Ca2N on AlGaN2(000-1) by ML-r2SCAN with HSE06 band edges (remark: this method failed a lab check) => Schottky barrier Φ_n 2.66 eV
ScCo contact on InAlAs₂(001) by ML-r2SCAN with HSE06 band edges (remark: this method failed a lab check) => Schottky barrier Φ_n 0.29 eV
CuAl contact on gallium phosphide (001) by ML-r2SCAN with HSE06 band edges (remark: this method failed a lab check) => Schottky barrier Φ_n 1.18 eV
Zr2Pd on O-terminated diamond(111) by ML-r2SCAN with HSE06 band edges (remark: this method failed a lab check) => Schottky barrier Φ_n 3.64 eV
V3Sn on ZnTe(001) by ML-r2SCAN with HSE06 band edges (remark: this method failed a lab check) => Schottky barrier Φ_n 1.36 eV
ScAl3 on diamond(001) by ML-r2SCAN with HSE06 band edges (remark: this method failed a lab check) => Schottky barrier Φ_n 4.06 eV
titanium disilicide contact on gallium nitride (10-10) by ML-r2SCAN with HSE06 band edges (remark: this method failed a lab check) => Schottky barrier Φ_n 0.59 eV
RhGe on GaN(0001) by ML-r2SCAN with HSE06 band edges (remark: this method failed a lab check) => Schottky barrier Φ_n 1.00 eV
Hf₄CuSi₄ contact on silicon(111), with Sb segregation by ML-r2SCAN with HSE06 band edges (remark: this method failed a lab check) => Schottky barrier Φ_n 0.26 eV
Pd₂B contact on c-BN(110) by ML-r2SCAN with HSE06 band edges (remark: this method failed a lab check) => Schottky barrier Φ_n 2.55 eV
tantalum disilicide contact on O-terminated diamond(110) by ML-r2SCAN with HSE06 band edges (remark: this method failed a lab check) => Schottky barrier Φ_n 2.89 eV
MoIr on InGaAs2(001) by ML-r2SCAN with HSE06 band edges (remark: this method failed a lab check) => Schottky barrier Φ_n -0.02 eV